Estimates, from a fitted model

Columns: ML-estimated mean atomic volume [Å³]; ML-estimated thermal conductivity [W/(m K)]
Ba12CuH12N2O4: 20.3 1.04
Ba2MnN3: 18.22 2.18
Sr2Cs0.06Tl0.94CuO5.24: 13.81 1.90
La3Cr3HgCl2O11: 15.71 1.85
C8H8LiO: 9.44 2.51
AlErO7Si2: 11.54 4.66
Ba5NbN5: 22.3 1.29
LiPr2Si2N4F3 (C2/c, #15): 12.90 2.51
KRhO2: 12.77 7.6
Te7Pt16: 18.85 18.3
SrC6O5N2H4: 10.92 2.27
ZrTe1.8O0.2: 28.2 1.98
HoH4Rh2: 9.25 19.8
LaMgPO: 19.16 4.05
SrBRh3: 15.25 23.6
Cd2SBr: 25.4 1.42
MgGaCu2: 14.00 97
Cs2H6TeSeO10: 14.12 0.86
SrSi2O5: 11.97 2.76
KFeP3S9: 23.4 1.60
BaSr2Na4Sn2N6: 16.44 2.97
Rb2MoC2S5O4: 21.6 1.25
Cs4HgP2: 42.3 0.62
Sb4Ga4MgS (R3m): 27.3 4.64
RbTaSe3: 28.5 0.63
HfInPd1.84Se0.16: 17.57 7.9
Rb3Pt2O6: 18.41 2.97
Sc9Bi5S5: 22.6 10.1
NaSn2P2: 23.9 6.2
CaTeGeO5: 14.15 2.29
MgLi2VS12 (P-31m, #162): 21.3 1.42
EuGa2Si2: 21.3 12.7